Machine-learning estimates, not calculations

Calculations on a Mo2N(001) [I41/amd]/TiO2(100) [P42/mnm] junction with ML-r²SCAN+rVV10 (remark: this method failed a lab check: work of separation) yield an ideal work of separation of 1.8 J m⁻². With ML-r²SCAN+rVV10, we obtain for a K2Te(110) [Fm-3m]/TlBr(100) [Pm-3m] junction an ideal work of separation of 0.3 J m⁻². Calculations on a Ti2GaN(10-11) [P63/mmc]/YbPd(110) [Pm-3m] junction with ML-r²SCAN+rVV10 yield an ideal work of separation of 2.24 J m⁻². With ML-r²SCAN+rVV10, we obtain for a PdCoO2(01-15) [R-3m]/Pt3Ge(101) [I4/mcm] junction an ideal work of separation of 2.58 J m⁻². With ML-r²SCAN+rVV10, we obtain for P3121 GeO2(10-10) on R-3m Bi2Te2Se(0001) an ideal work of separation of 0.62 J m⁻². Calculations on a Ca2ZnN2(001) [I4/mmm]/SrMoO4(001) [I41/a] junction with ML-r²SCAN+rVV10 yield an ideal work of separation of 0.61 J m⁻². With ML-r²SCAN+rVV10, we obtain for a NiGe(001) [Pnma]/TaAs(001) [I41md] junction an ideal work of separation of 3.71 J m⁻². With ML-r²SCAN+rVV10, we obtain for a Nb(100) [Im-3m]/FeBO3(10-14) [R-3c] junction (remark: this method failed a lab check: work of separation) an ideal work of separation of 2.53 J m⁻². With ML-r²SCAN+rVV10, we obtain for Pm-3m NdZn(111) on Fm-3m Au(111) an ideal work of separation of 2.92 J m⁻². With ML-r²SCAN+rVV10, we obtain for a CaWO4(101) [I41/a]/AlTaO4(010) [Pbcn] junction an ideal work of separation of 1.14 J m⁻². With ML-r²SCAN+rVV10, we obtain for P-31m Ta2N(10-10) on Pm-3m Fe4N(110) an ideal work of separation of 4.2 J m⁻². With ML-r²SCAN+rVV10, we obtain for a NbTe4(110) [P4/mcc]/RhSi(110) [P213] junction an ideal work of separation of 1.05 J m⁻². With ML-r²SCAN+rVV10, we obtain for a TiTe2(0001) [P-3m1]/BN(111)B [F-43m] junction (remark: this method failed a lab check: work of separation) an ideal work of separation of 0.67 J m⁻². Calculations on a V(110) [Im-3m]/TiNiSn(110) [F-43m] junction with ML-r²SCAN+rVV10 (remark: this method failed a lab check: work of separation) yield an ideal work of separation of 4.52 J m⁻². With ML-r²SCAN+rVV10, we obtain for an YRh2(111) [Fd-3m]/Ta4AlC3(0001) [P63/mmc] junction an ideal work of separation of 3.76 J m⁻². Calculations on a MgF2(101) [P42/mnm]/BP(110) [F-43m] junction with ML-r²SCAN+rVV10 yield an ideal work of separation of 0.73 J m⁻².